Surrogate-model predictions

3C-CSi, migration of the S(C)–Vac(C) pair, charge state 0
functional: estimated r2SCAN
migration barrier: 4.23 eV